Machine-learning estimates, not calculations

ML-estimated HSE06 run on CaF2 [Fm-3m], 1NN complex of Na occupying one Ca site with the C interstitial (remark: shallow levels aren't counted) finished: transition level above valence band (0/-1) = 5.44 eV
ML-predicted HSE06 run on monoclinic HfO2, Be_Hf-Ti_Hf pair (remark: shallow levels aren't counted) finished: ε(-2/-3) − E_V = 4.26 eV
surrogate HSE06 run on beta-Si3N4 [P63/m], Te on N's site next to interstitial vanadium (V, which isn't a vacancy) (remark: shallow levels aren't counted) finished: charge-state transition level (+1/+2) referenced to the VBM = 2.73 eV
surrogate HSE06 run on diamond, interstitial F atom adjacent to Hf substituting for C (remark: shallow levels aren't counted) finished: thermodynamic +1/0 level above the valence band = 0.13 eV